Values estimated by a neural network for materials that may not exist (not simulated directly)

When the tantalum(110)–cobalt disilicide (111) (fluorite type) interface is calculated with ML-r2SCAN+rVV10 (remark: this method failed a lab check), the work of separation is 4.54 J/m².
When PdSnBi [F-43m, no. 216] is calculated with ML-r2SCAN+rVV10, the estimated energy gap is 0.00 eV.